Estimates for ideal, clean interfaces

ML-predicted r2SCAN+rVV10 gives P-6m2 ZrTe(11-20) on Fd-3m Si(100) (remark: this method failed a lab check: work of separation) a separation work of 2.12 J/m2. ML-predicted r2SCAN+rVV10 predicts that Pnma NiSi(001) on R-3m PdCoO2(01-12) has a separation work of 2.47 J/m2. ML-predicted r2SCAN+rVV10 gives I4/mmm Y2BiO2(101) on R-3m BaTiF6(10-10) (remark: this method failed a lab check: work of separation) a separation work of 1.11 J/m2. ML-predicted r2SCAN+rVV10 gives CoB(110) on ZnAs(010) (remark: this method failed a lab check: work of separation) a separation work of 2.34 J/m2.